Surrogate-model predictions

compound & symmetry & case & method & binding energy E_b for (B_Si-Ge_Si)^-3 formed from B_Si^-1 + Ge_Si^-2 (isolated defects minus complex) [eV] \\
\hline
Si2N2O & Cmc21 & B on Si's site next to Ge on Si's site & surrogate HSE06 & -0.83 \\